Surrogate-model predictions

estimated HSE06 run on ferroelectric orthorhombic HfO2, one W atom in place of a host Hf atom as a nearest neighbour of the W_Hf substitutional defect finished: stabilization energy of the pair in W_Hf(+1) + W_Hf(+1) → W_Hf–W_Hf(+2) = 0.26 eV
surrogate HSE06 run on 4H-SiC, F_C-K_i complex finished: binding energy associated with F_C(+3) + K_i(+1) → F_C–K_i(+4) = -1.08 eV
ML-estimated HSE06 run on wurtzite AlN in P63mc, Cl on N's site next to P on Al's site finished: pair binding energy at total charge +2 = 1.31 eV
ML-HSE06 run on SiGe, ordered as zinc blende (the real alloy is random), B_Si substitutional defect as a nearest neighbour of the N interstitial finished: binding energy at E_F = the conduction band's bottom = -0.11 eV
surrogate HSE06 run on zircon (ZrSiO4), complex of one Ga atom in place of a host Zr atom and the In_Si substitutional defect at nearest-neighbour separation finished: association energy for Ga_Zr(0) + In_Si(-1) → Ga_Zr–In_Si(-1) = 0.67 eV
ML-HSE06 run on bixbyite In2O3 in Ia-3, Hf replacing an In atom paired with Sn replacing an In atom finished: neutral-state association energy = -0.34 eV
ML-predicted HSE06 run on diamond (C), nearest-neighbour pair of a single F interstitial and substitutional As on the C site finished: pair binding energy at total charge 0 = 0.89 eV
surrogate HSE06 run on c-Si, Pt substituting for Si in the first coordination shell of one Sr atom in place of a host Si atom finished: binding energy of the complex formed via Pt_Si(0) + Sr_Si(0) → Pt_Si–Sr_Si(0) = 1.77 eV
ML-estimated HSE06 run on HfZrO4 in Pc, Ca on Zr's site next to a vacancy of Hf, an ordered alloy finished: stabilization energy of the pair in Ca_Zr(-2) + v_Hf(-4) → Ca_Zr–v_Hf(-6) = -0.85 eV
ML-predicted HSE06 run on cubic Y2O3, Zr_Y substitutional defect next to the K_i defect finished: binding energy (positive if they attract) (Zr_Y(0) + K_i(+1) → Zr_Y–K_i(+1)) = 0.24 eV
ML-HSE06 run on monoclinic ZrO2, nearest-neighbor pair of an extra, interstitial manganese atom and niobium on the zirconium site finished: binding energy (positive if they attract) (Nb_Zr(-1) + Mn_i(-1) → Nb_Zr–Mn_i(-2)) = 0.19 eV
ML-estimated HSE06 run on β-Si3N4, Sn on Si's site next to Te on N's site finished: binding energy of the complex formed via Sn_Si(-2) + Te_N(+1) → Sn_Si–Te_N(-1) = 2.19 eV
estimated HSE06 run on InGaZnO4 in P2/m, As-on-O substitution next to the W-on-Ga substitution, an ordered alloy finished: binding energy (positive if they attract) (As_O(+2) + W_Ga(+3) → As_O–W_Ga(+5)) = -1.14 eV
surrogate HSE06 run on bulk hexagonal BN, O_N substitutional defect paired with Sn at a site normally held by B at nearest-neighbour distance finished: complex binding energy with E_F at the conduction band's bottom = 2.98 eV
estimated HSE06 run on α-Al2O3, 1NN complex of Hf on the Al sublattice with substitutional Fe on the Al site finished: energy lowering upon pairing, Fe_Al(0) + Hf_Al(+1) → Fe_Al–Hf_Al(+1) = 0.19 eV
ML-estimated HSE06 run on zinc-blende InP, Lu on In's site next to N on P's site finished: binding energy for all-neutral constituents = 0.32 eV